Estimated by a model fitted to DFT

Be on Sn's site next to a vacancy of Sn in cassiterite (SnO2) was studied in ML-estimated HSE06, where its binding energy (positive if they attract) (Fermi level at mid-gap) equals 1.6 eV.
Within ML-estimated HSE06, Ti occupying one Y site paired with the Si_Y substitutional defect at nearest-neighbour distance in cubic Y2O3 (space group Ia-3) is found to have a E_B (neutral) of 0.91 eV.